Surrogate-model predictions.

When AgV₃Te₄ [Pm] is calculated with ML-r2SCAN+rVV10, the lowest plasmon is 17.4 eV.
When MoNbCu [Imm2] is calculated with ML-r²SCAN, the lowest plasmon is 14.0 eV.